Machine-learning estimates for possibly hypothetical materials:

formula & symmetry & system & theory & remark & result \\
\hline
Ti$_{4}$GeCO$_{4}$ & P2$_{1}$ & neutral O monovacancy, oxygen-rich environment & ML-r²SCAN & - & formation energy 5.2 eV \\
Rb$_{2}$O(110) grown on Nd$_{2}$O$_{3}$(01-11) & - & - & ML-r2SCAN+rVV10 & this method failed a lab check & work of separation 0.9 J/m² \\
amorphous Zr$_{24.2}$Hf$_{4.6}$Al$_{4.2}$Si$_{2.1}$O$_{58.4}$N$_{6.5}$ & - & - & ML-r2SCAN+rVV10 & a learned potential made the glass & Young's modulus 142 GPa \\
AuP & P21/c & - & ML-r²SCAN & - & static dielectric constant 15 \\
Sc$_{3}$Zn & P6$_{3}$/mmc & Zn/Sc site exchange, charge: 0 & ML-r²SCAN & - & energy to exchange two nearby atoms 1.2 eV \\
interface between TiGa$_{3}$ and InP(110) & - & - & ML-r²SCAN & - & interface energy 1.0 J/m² \\
Sr2ZnSiS5 & Cc & (041) surface & ML-r²SCAN & - & surface energy 0.5 J/m² \\
Cd(0001) contact to single-layer GaSe & - & - & ML-r2SCAN+rVV10 & - & unrelaxed work of separation 0.3 J/m² \\